# ML estimates for real and hypothetical materials (not first-principles results)

Calculations on TaCrIr2 (P4/mmm) with ML-DFT (r2SCAN) yield an optical absorption per unit volume of a small spherical particle in water between 400 and 700 nm of 8.07 μm²/μm³.

With ML-DFT (r2SCAN), we obtain for Sc5Rh6Pt (Immm, #71) a minimum plasma energy ħω_p of 3.45 eV.